Machine-learning estimates, not calculations

HfSiO4 [I41/amd], Ge on Si's site next to Ta on Si's site by ML-estimated hybrid DFT (HSE06) (remark: shallow levels aren't counted) → (+2/+1) CTL above the VBM 0.02 eV
hexagonal La2O3 [P-3m1], Be on La's site next to Si on O's site by ML-predicted hybrid DFT (HSE06) (remark: shallow levels aren't counted) → (+3/+1) CTL above the VBM 3.02 eV
hafnium zirconium oxide HfZrO₄ [Pc], Ag–vacancy complex (AgHf–VHf), alloy in an ordered configuration by estimated hybrid DFT (HSE06) (remark: shallow levels aren't counted) → (−5/−6) CTL above the VBM 2.49 eV
α-Al₂O₃ [R3̄c], Hf–K complex (Hf(Al)–Kᵢ) by surrogate hybrid DFT (HSE06) (remark: shallow levels aren't counted) → (0/−1) CTL above the VBM 7.59 eV
gallium nitride GaN, Fe–K complex (Feᵢ–Kᵢ) by ML-hybrid DFT (HSE06) (remark: shallow levels aren't counted) → (+2/+1) CTL above the VBM 2.17 eV
hexagonal BN, C–Fe complex (CB–FeB) by ML-hybrid DFT (HSE06) (remark: shallow levels aren't counted) → (+1/0) CTL above the VBM 2.06 eV
2H-MoS2 [P63/mmc], Nb on Mo's site next to interstitial Fe by ML-estimated hybrid DFT (HSE06) (remark: shallow levels aren't counted) → (+1/0) CTL above the VBM 0.84 eV
ferroelectric orthorhombic HfO₂, C–Re complex (CO–ReHf) by ML-predicted hybrid DFT (HSE06) (remark: shallow levels aren't counted) → (+1/0) CTL above the VBM 3.24 eV
monoclinic ZrO₂ [P2₁/c], Ba–La complex (BaZr–LaZr) by surrogate hybrid DFT (HSE06) (remark: shallow levels aren't counted) → (0/−1) CTL above the VBM 0.89 eV
4H-SiC, Sb–O complex (Sb(C)–Oᵢ) by ML-estimated hybrid DFT (HSE06) (remark: shallow levels aren't counted) → (+3/+1) CTL above the VBM 0.21 eV